Machine-learning estimates, not calculations

According to ML-r2SCAN+rVV10, Ama2 Sr2GeSe4(100) on Cmcm NaAlF4(010) has a work of separation of 0.43 J/m².
According to ML-r2SCAN+rVV10, tetragonal Nb₅Te₄(110) grown on orthorhombic Cu₃Sn(100) has a work of separation of 1.09 J/m².
At the ML-r2SCAN+rVV10 level, L12 HfIr₃(110) grown on hexagonal ZnO(112̄0) (remark: this method failed a lab check: work of separation) shows a work of separation of 2.9 J/m².
According to ML-r2SCAN+rVV10, hexagonal Ta₅N₆(0001) grown on trigonal SrSb₂O₆(112̄0) (remark: this method failed a lab check: work of separation) has a work of separation of 3.85 J/m².